crystal & symmetry & system & method & remark & acceptor level (0/−1) above E$_{v}$ [eV] \\
\hline
C9H16BNS & Cc & N self-interstitial & ML-HSE06 & further charges may be stable & 2.82 \\
ErPO4 & I41/amd & Mg on Er's site & ML-r²SCAN with HSE06 band edges & further charges may be stable; 4f levels left out & 1.26 \\
MgSnN2 & I-42d & Mg on Sn's site & ML-DD-RSH-CAM & further charges may be stable & 1.19 \\
GeSiO4 & P3121 & Al on Si's site & ML-HSE06 & further charges may be stable & 1.48 \\